# Output of a DFT surrogate for real and hypothetical materials (not calculations)

Rh16Ni4Zn8ZrHo3 (#10) was studied in ML-r²SCAN, where its product of electrical resistivity ρ and carrier mean free path λ equals 18 ×10⁻¹⁶ Ω m².

C6H18Si2Te (#15) was studied in ML-r2SCAN+rVV10 shifted to the HSE06 gap, where its static refractive index n(0) equals 1.8.

Within ML-r2SCAN+rVV10, Zn2Ba4Dy3 (#62) is found to have a Fermi-level density of states of 0.8 per eV per atom.

ZrSr6O8 (#225) (temperature: 300 K) was studied in ML-r²SCAN, where its median phonon MFP for thermal transport equals 53 nm.